{"formula": "Pt(111)/FeB-type HfSi(210) interface", "xc": "ML-r2SCAN+rVV10", "remark": "this method failed a lab check", "reversible work per unit area to separate the interface into two free surfaces [J/m²]": 4.7}
{"formula": "amorphous Si80Sc20 oxynitride with 40% N", "xc": "ML-r2SCAN", "remark": "a learned potential made the glass", "predicted E_gap (incl. tail states) [eV]": 3.1}
{"formula": "K4CaZrBi2S8", "sg": "Pnma", "xc": "ML-r2SCAN+rVV10, quasi-harmonic to first order", "r2SCAN-calculated average linear thermal expansivity at room temperature [ppm/K]": 19}
{"formula": "HfNi4As4", "sg": "Imm2", "xc": "ML-r2SCAN+rVV10", "elastic shear modulus [GPa]": 51}
{"formula": "Ca2N contact to single-layer antimonene", "xc": "ML-r2SCAN+rVV10 with HSE06 band edges", "remark": "this method failed a lab check", "n-type Schottky barrier height [eV]": 0.6}
{"formula": "ordered CdS0.75Se0.25", "sg": "P-43m", "case": "interstitial selenium (Se_{i}) diffusion, path: the easiest", "xc": "ML-r2SCAN+rVV10 on a learned potential's paths", "migration energy [eV]": 0.4}
{"formula": "Ra4IrO6", "sg": "P6_3/mmc", "xc": "ML-r2SCAN", "incompressibility [GPa]": 82}
{"formula": "(20-1) Lu4TaC4 surface", "sg": "C2/m", "xc": "ML-r2SCAN", "work function φ [eV]": 3.2}
{"formula": "Ca2Mg2S3O3F2", "sg": "Imm2", "xc": "ML-r2SCAN+U", "heat of formation [eV per atom]": -2.6}
{"formula": "SiBSe", "sg": "Pnna", "case": "F_{Se}, defect formation energy minimized over growth conditions", "xc": "ML-r2SCAN+rVV10 with HSE06 band edges", "remark": "further charges may be stable", "defect formation energy at mid-gap [eV]": 2.5}
{"formula": "MgSnAs2", "sg": "I-42d", "xc": "ML-r2SCAN+rVV10", "CBM effective mass [m₀]": 0.09}
{"formula": "Sr15MgSb11F11", "sg": "Cmc2_1", "xc": "ML-r2SCAN", "hole effective mass [m₀]": 0.7}
{"formula": "(10-13) NaNd3Te4 surface", "sg": "P6_3/mmc", "xc": "ML-r2SCAN+rVV10", "work function φ [eV]": 3.2}
{"formula": "InAlP (In content 62.5%)/AlAs grown on In0.375Ga0.625As(001)", "xc": "ML-HSE06 + spin-orbit coupling", "remark": "this method failed a lab check", "band offset CBM(second layer) − CBM(first layer) [eV]": -0.2}
{"formula": "FeGa2Al", "sg": "P42nm", "xc": "ML-r2SCAN", "heat of formation [eV per atom]": -0.1}
{"formula": "tetragonal AgAlS2(101) contacted by rock-salt NdS(100)", "xc": "ML-r2SCAN+rVV10 with HSE06 band edges", "remark": "this method failed a lab check; 4f levels left out", "n-type Schottky barrier height [eV]": 0.9}
{"formula": "Tl(0001)/ilmenite-type MgTiO3(0001) interface", "xc": "ML-r2SCAN+rVV10 with HSE06 band edges", "n-type Schottky barrier height [eV]": 1.6}
{"formula": "Re3Ir gate electrode on a-Al2O3", "xc": "ML-r2SCAN", "remark": "a learned potential made the glass; this method failed a lab check", "metal gate effective work function [eV]": 4.5}
{"formula": "In0.49Sn0.29W0.22O1.975 glass", "xc": "ML-r2SCAN+rVV10", "remark": "a learned potential made the glass", "density ρ [g/cm^3]": 6.8}
{"formula": "Na(110)/GeO2(110) (rutile type) interface", "xc": "ML-r2SCAN+rVV10", "remark": "this method failed a lab check", "reversible work per unit area to separate the interface into two free surfaces [J/m²]": 1.7}
{"formula": "KTa0.75Nb0.25O3/SrSnO3 grown on SrZrO3(001)", "xc": "an ML model of a dielectric-dependent hybrid + spin-orbit coupling", "remark": "this method failed a lab check", "band offset VBM(first layer) − VBM(second layer) [eV]": 0.7}
{"formula": "MoNi3/GaSb(001)", "xc": "ML-r2SCAN", "interface energy E_int [J/m²]": 0.7}
{"formula": "NaBaY(BO3)2", "sg": "R3m", "xc": "ML-r2SCAN and HSE06", "static εr": 11}
{"formula": "Nb3Ga2", "sg": "I4/mmm", "xc": "ML-r2SCAN", "bulk resistivity at room temperature [μΩ cm]": 20}
{"formula": "Zr2Sc2TcS8O5", "sg": "P-1", "xc": "ML-r2SCAN", "elastic shear modulus [GPa]": 33}
{"formula": "Ag19S5Se35Te41 glass", "xc": "ML-r2SCAN", "remark": "a learned potential made the glass", "static dielectric constant": 31}
{"formula": "PdSe5", "sg": "P2/m", "xc": "ML-r2SCAN+rVV10", "incompressibility [GPa]": 37}
{"formula": "ScTaPt2Sn2", "sg": "Pmn21", "xc": "ML-HSE06", "predicted electronic band gap [eV]": 1.0}
{"formula": "2L-NiI2", "xc": "ML-r2SCAN+rVV10", "remark": "this method failed a lab check", "energy per unit area required to separate the layers [J/m²]": 0.23}
{"formula": "ordered Hf0.25Zr0.75C", "sg": "R-3m", "case": "V_{C}×, C-rich growth conditions", "xc": "ML-r2SCAN", "formation energy E_f [eV]": 0.9}
{"formula": "Mg0.125Cd0.125Zn0.75O/Al0.625Ga0.375N on ZnO(0001)", "xc": "ML-HSE06 + spin-orbit coupling", "remark": "this method failed a lab check", "band offset CBM(second layer) − CBM(first layer) [eV]": 1.2}
{"formula": "NaK2Sb", "sg": "Fm-3m", "xc": "ML-r2SCAN+rVV10", "hole effective mass [m₀]": 1.3}